Properties predicted by machine learning for real and hypothetical materials (not first-principles results)

ML-r2SCAN+rVV10 with HSE06 band edges run on HgCdTe2(001) [zincblende (100)] on c-BN(110) finished: valence band offset ΔEv (positive if lower in BN) = 2.91 eV
ML-r2SCAN+rVV10 with HSE06 band edges run on B(01-12) on Sr3GeO(100) finished: valence band offset ΔEv (positive if lower in Sr3GeO) = -0.66 eV
ML-r2SCAN+rVV10 with HSE06 band edges run on Fm-3m BaTe(100) on R-3m Sb2Te2Se(0001) finished: valence band offset ΔEv (positive if lower in Sb2Te2Se) = -0.01 eV
ML-r2SCAN+rVV10 with HSE06 band edges run on InGa3N4(010) [wurtzite (11-20)] on GeS(001) finished: valence band offset ΔEv (positive if lower in GeS) = -1.17 eV
ML-r2SCAN+rVV10 with HSE06 band edges run on GaP(110) on InBO3(10-14) finished: valence band offset ΔEv (positive if lower in InBO3) = 2.92 eV
ML-r2SCAN+rVV10 with HSE06 band edges run on P-3m1 CaCd2P2(10-11) on Cmcm Al2TiO5(010) finished: valence band offset ΔEv (positive if lower in Al2TiO5) = 3.93 eV
ML-r2SCAN+rVV10 with HSE06 band edges run on Cu2HgGeS4(103) on LaSF(101), lattice match 2 finished: valence band offset ΔEv (positive if lower in LaSF) = 1.17 eV
ML-r2SCAN+rVV10 with HSE06 band edges run on Ca3PN(100) on RuSb2(110) finished: valence band offset ΔEv (positive if lower in RuSb2) = 0.16 eV
ML-r2SCAN+rVV10 with HSE06 band edges run on R-3m RbDyS2(0001) on P63/mmc MoSe2(0001) (remark: 4f levels left out) finished: valence band offset ΔEv (positive if lower in MoSe2) = 0.83 eV
ML-r2SCAN+rVV10 with HSE06 band edges run on P-4m2 InGaP2(112) [zincblende (110)] on R-3c LaAlO3(01-12) finished: valence band offset ΔEv (positive if lower in LaAlO3) = 2.26 eV
ML-r2SCAN+rVV10 with HSE06 band edges run on KErS2(10-11) on TlBr(110) (remark: 4f levels left out) finished: valence band offset ΔEv (positive if lower in TlBr) = 0.06 eV
ML-r2SCAN+rVV10 with HSE06 band edges run on Fm-3m PbF2(111) on R-3 MgPdF6(0001) finished: valence band offset ΔEv (positive if lower in MgPdF6) = 2.68 eV